# Neural-network predictions (not calculations)

| Crystal | Symmetry | Case | Method | Remark | Result |
|---|---|---|---|---|---|
| orthorhombic Sc₆Ir₅Pt intermetallic | Cmmm | - | ML-r²SCAN | - | formation energy -1.1 eV per atom |
| rhombohedral ordered PtTe₀.₂₅Se₀.₇₅ | R3m | (112̄0) surface plane | ML-r2SCAN+rVV10 | - | work function 5.2 eV |
| monoclinic Ho(SO₄)(OH) | P2₁/c | (010) surface plane | ML-r²SCAN | - | surface energy 0.6 J/m² |
| monoclinic MnNb₂Zn₁₆Cr₂Si₂ | P2₁/m | - | ML-r²SCAN | - | estimated band gap 0.0 eV |
| trigonal lead yttrium nitride (Pb₂Y₄N₃) | P3̄m1 | (101̄0) surface plane | ML-r²SCAN | - | surface energy 1.0 J/m² |
| monoclinic Sb₂POF₁₃ | P2₁/c | - | ML-r2SCAN+rVV10 | - | hole mass 40 m_e |
| LiY6Al3Se14 | P3 | (11-20) surface | ML-r2SCAN+rVV10 | - | surface energy 0.8 J/m² |
| monoclinic V₆Ag₃Sn intermetallic | C2/m | - | ML-r²SCAN | - | bulk modulus 112 GPa |
| tetragonal zinc indium tin arsenide (ZnIn₂SnAs₄) | I4̄2m | interstitial K (Kᵢ) | an ML model of the study of a defect (r2SCAN+rVV10, against HSE06's band edges) | further charges may be stable | defect's formation energy in mid-gap, under the growth that favours it 2.2 eV |
| Nb₅Te₄(110) (I4/m) on top of BaMg₂Bi₂(101̄1) (P3̄m1) | - | - | ML-r2SCAN+rVV10 | this method failed a lab check | work of separation 0.5 J/m² |
| HfWO4 | P21/m | - | ML-r2SCAN+U | - | bulk modulus 232 GPa |
| junction between β-(InₓGa₁₋ₓ)₂O₃ (x = 0.125) and β-AlInₓGa₁₋ₓO₃ (x = 0.5) on β-Al₀.₂₅Ga₁.₇₅O₃(010) | - | - | an ML model of a dielectric-dependent hybrid with spin–orbit coupling | this method failed a lab check | hole barrier from the first layer into the second 0.0 eV |
| Sc2Sb on AlP(001) | - | - | ML-r2SCAN with HSE06 band edges | this method failed a lab check | electron barrier 0.3 eV |
| amorphous Hf–Si–O–N (20.3 at.% Hf, 18 at.% Si, 32.1 at.% O and 29.6 at.% N) | - | - | ML-r²SCAN | a learned potential made the glass | static dielectric constant 15 |
| hexagonal LiCaOF | P6₃/mmc | - | ML-r²SCAN | - | estimated band gap 4.7 eV |
| a-ZrO₂/crystalline Pt₃WN₄ interface, with 7 interfacial O atoms per nm² | - | - | ML-r²SCAN | a learned potential made the glass; this method failed a lab check | effective work function 5.4 eV |